Predictions of a model fitted to DFT.

When Ni2CuAl5 [#166] is calculated with ML-r2SCAN meta-GGA, the solar absorptivity of the opaque material is 37.5 %.
When Sc8Ni8BiSb7 [#174] is calculated with ML-r2SCAN meta-GGA, the solar absorptivity of the opaque material is 51.7 %.